Estimates, from a fitted model

compound | ML-estimated elastic constant C11 [GPa]
TmAl5Co is 216
Co4OF6 is 141
Y2Hf3H6O12 is 194
SmPdGa3 is 143
Fe0.89Mn0.11 is 202
Al0.02In0.98 (Fm-3m) is 47.6
Pb3MnNb2O9 is 158
PbMg0.2Nb0.8O3 is 152
KTlCl2 (Fm-3m) is 36.4
Cs3Bi1.38Sb0.62Br9 is 24.6
Ca4Cd6Si5 is 105
Ru0.94Fe0.06 is 519
ZnSn2 is 80
ScSbF8 is 73
Sc0.2Al1.8ZnTe4 is 47.9
manganese tetrachloride (No. 88) is 26.0
BRh (P-6m2) is 396